Neural-network predictions for materials that may not exist (not calculations):

When amorphous Si58Mg31Li11 oxide is calculated with ML-r2SCAN with HSE06's shift (remark: a learned potential made the glass; this method failed a lab check), the estimated optical gap E_opt from Tauc extrapolation is 6.18 eV.